# Properties predicted by machine learning for real and hypothetical materials (not calculations)

ML-r²SCAN+rVV10 with HSE06 band edges predicts that single-layer tin monoxide contacted by copper(110) (remark: this method failed a lab check) has an E_c − E_F at the interface of 1.64 eV.
ML-r²SCAN+rVV10 with HSE06 band edges gives single-layer gallium selenide contacted by iridium(100) (remark: this method failed a lab check) an E_c − E_F at the interface of 1.11 eV.
ML-r²SCAN+rVV10 with HSE06 band edges gives monolayer MoTe2 on NbSe2 (remark: this method failed a lab check) an E_c − E_F at the interface of 1.37 eV.
ML-r²SCAN+rVV10 with HSE06 band edges predicts that monolayer BiOBr on ZrN(100) (remark: this method failed a lab check) has an E_c − E_F at the interface of -0.87 eV.
ML-r²SCAN+rVV10 with HSE06 band edges gives monolayer PtS2 on Ru(10-10) (remark: this method failed a lab check) an E_c − E_F at the interface of 1.60 eV.
ML-r²SCAN+rVV10 with HSE06 band edges gives single-layer titanium trisulfide contacted by iridium oxide (110) (remark: this method failed a lab check) an E_c − E_F at the interface of 0.15 eV.
ML-r²SCAN+rVV10 with HSE06 band edges predicts that single-layer molybdenum ditelluride contacted by iridium ditelluride (remark: this method failed a lab check) has an E_c − E_F at the interface of 0.87 eV.
ML-r²SCAN+rVV10 with HSE06 band edges gives single-layer tin monoxide contacted by platinum(100) (remark: this method failed a lab check) an E_c − E_F at the interface of 2.04 eV.
ML-r²SCAN+rVV10 with HSE06 band edges gives single-layer germanium monosulfide contacted by yttrium(10-10) (remark: this method failed a lab check) an E_c − E_F at the interface of 1.13 eV.
ML-r²SCAN+rVV10 with HSE06 band edges predicts that single-layer gallium telluride contacted by tantalum carbide (100) (remark: this method failed a lab check) has an E_c − E_F at the interface of 0.29 eV.
ML-r²SCAN+rVV10 with HSE06 band edges gives monolayer MoSSe (Se side down) on Pb(100) (remark: this method failed a lab check) an E_c − E_F at the interface of 0.64 eV.
ML-r²SCAN+rVV10 with HSE06 band edges predicts that monolayer antimonene on Td-WTe2 (remark: this method failed a lab check) has an E_c − E_F at the interface of 1.32 eV.